Estimated by a model fitted to DFT

## hexagonal La2O3, B-on-La substitution with N occupying one O site as its nearest neighbour
estimated HSE06 results
defect-pair binding energy for B_La(0) + N_O(+4) → B_La–N_O(+4): 2.07 eV

## ceria (CeO2) (Fm-3m), Ag_Ce-H_i complex
estimated HSE06 results
reaction energy gain for Ag_Ce(-1) + H_i(+1) → Ag_Ce–H_i(0): 0.9 eV

## SiGe, ordered as zinc blende (the real alloy is random), Na_Ge-Be_i pair
ML-predicted HSE06 results
binding energy (positive if they attract) (Fermi level at mid-gap): 1.6 eV

## germanium, P_Ge-Sr_Ge pair
ML-estimated HSE06 results
binding energy (Fermi level at the valence band's top): 0.91 eV

## Hf0.5Zr0.5O2 in hafnia's polar orthorhombic form, with Hf and Zr in alternate (001) planes, copper substituting for hafnium paired with substitutional indium on the hafnium sublattice
ML-predicted HSE06 results
complex binding energy for total charge -4: -0.22 eV

## zircon-type HfSiO4, Al-on-Si substitution in the first coordination shell of an interstitial Na atom
estimated HSE06 results
binding energy (positive if they attract) (Al_Si(-1) + Na_i(+1) → Al_Si–Na_i(0)): 0.6 eV

## baddeleyite (ZrO2), Mg on the Zr sublattice adjacent to substitutional Ba on the Zr site
ML-HSE06 results
complex binding energy, Ba_Zr(-2) + Mg_Zr(-2) → Ba_Zr–Mg_Zr(-4): -0.26 eV

## InGaZnO4 (P2/m), nearest-neighbor pair of a P_O substitution and Mn substituting for Ga, an ordered alloy
surrogate HSE06 results
association energy for Mn_Ga(0) + P_O(-1) → Mn_Ga–P_O(-1): 0.21 eV

## 2H-MoS2 (P63/mmc), substitutional P on the S site and Be at a site normally held by Mo side by side
surrogate HSE06 results
charge-conserving binding energy for Be_Mo(-1) + P_S(-1) → Be_Mo–P_S(-2): 0.35 eV

## β-Ga2O3, Cr_i interstitial beside indium in place of one gallium atom
ML-predicted HSE06 results
binding energy (positive if they attract) (Fermi level at mid-gap): -0.01 eV

## zinc-blende GaP, C_P-Ni_i complex
estimated HSE06 results
pair binding energy at total charge -1: 0.29 eV

## polar orthorhombic HfO2, Mn on Hf's site next to Ta on Hf's site
ML-estimated HSE06 results
binding energy of the complex formed via Mn_Hf(-3) + Ta_Hf(-5) → Mn_Hf–Ta_Hf(-8): -1.43 eV

## diamond, single F atom replacing C with the Ti-on-C substitution as its nearest neighbour
ML-HSE06 results
binding energy (positive if they attract) (between neutral defects): 4.17 eV

## 4H-carborundum (P6$_3$mc), vanadium substitutional on Si complexed with a Ni substitutional on Si
ML-predicted hybrid DFT (HSE06) results
pair binding energy for n-type limit, E$_F$ = E$_c$ (positive if bound): -0.68 eV

## wurtzite ZnO, Nb on the Zn sublattice directly beside the Si-on-Zn substitution
ML-predicted HSE06 results
binding energy (positive if they attract) (Nb_Zn(+3) + Si_Zn(+2) → Nb_Zn–Si_Zn(+5)): -2.21 eV

## zinc-blende CdTe, Ca_Cd-Ge_Cd pair
ML-predicted HSE06 results
complex binding energy for total charge +2: 0.13 eV

## zinc-blende BAs, nearest-neighbour pair of substitutional Mg on the B site and the Re-on-B substitution
surrogate HSE06 results
neutral binding energy: 1.68 eV

## wurtzite GaN, Be-on-Ga substitution in the first coordination shell of one Y atom in place of a host Ga atom
ML-HSE06 results
reaction energy gain for Be_Ga(-1) + Y_Ga(0) → Be_Ga–Y_Ga(-1): 0.2 eV

## silicon, Ca_Si-N_Si complex
surrogate HSE06 results
charge-conserving binding energy for Ca_Si(0) + N_Si(+1) → Ca_Si–N_Si(+1): 2.22 eV

## orthorhombic Si2N2O, silicon atom occupying a nitrogen site paired with a silicon vacancy
estimated HSE06 results
binding energy of the pair in charge state -1: 6.03 eV

## α-quartz SiO2, Li_Si-Se_O pair
surrogate HSE06 results
binding energy (positive if they attract) (Li_Si(+1) + Se_O(+1) → Li_Si–Se_O(+2)): 6.97 eV

## alpha-SnO (P4/nmm), 1NN complex of substitutional Ge on the Sn site with N occupying one O site
estimated HSE06 results
binding energy of the pair in charge state -1: 0 eV

## α-Al2O3, V_O-Ni_i pair
ML-estimated HSE06 results
defect-pair binding energy for v_O(+2) + Ni_i(+2) → v_O–Ni_i(+4): -1.25 eV

## bulk hexagonal BN, extra Mn atom between lattice sites and substitutional Si on the B site side by side
estimated HSE06 results
fixed-charge binding energy (q = -1): 1.35 eV

## rutile GeO2 (P42/mnm), B at a site normally held by Ge and Sn on the Ge sublattice on neighbouring sites
estimated HSE06 results
energy released by the reaction B_Ge(+1) + Sn_Ge(0) → B_Ge–Sn_Ge(+1): 0.33 eV

## zinc-blende ZnS, F substituting for S paired with interstitial Be
estimated HSE06 results
binding energy of the +3 complex: -0.62 eV

## bixbyite In2O3 (Ia-3), Li on In's site next to Mo on In's site
ML-HSE06 results
binding energy evaluated at the conduction band's bottom: 1.54 eV

## rock-salt MgO, interstitial Ni atom in the first coordination shell of a single F atom replacing O
ML-predicted HSE06 results
defect-pair binding energy for F_O(+1) + Ni_i(0) + e⁻ → F_O–Ni_i(0): 0.63 eV

## zinc-blende AlAs, first-neighbour pair formed by F at a site normally held by As and Sn occupying one Al site
ML-estimated HSE06 results
Fermi-level-dependent binding energy at mid-gap: 0.89 eV

## wurtzite AlN (P63mc), Lu on Al's site next to interstitial N
estimated HSE06 results
charge-conserving binding energy for Lu_Al(0) + N_i(+2) → Lu_Al–N_i(+2): 0.21 eV

## rutile TiO2 (P42/mnm), Br occupying one O site adjacent to an interstitial Ti atom
ML-HSE06 results
binding energy, neutral complex from neutral partners: 0.08 eV

## wurtzite BeO, lutetium in place of one beryllium atom next to lutetium in place of one beryllium atom
surrogate HSE06 results
charge-conserving binding energy for Lu_Be(+1) + Lu_Be(+1) → Lu_Be–Lu_Be(+2): -0.56 eV